Surrogate-model predictions

## fcc Co(100) on an orthorhombic PbO(100) substrate
estimated r2SCAN+rVV10 results
remark: this method failed a lab check: work of separation
W_sep: 0.88 J m-2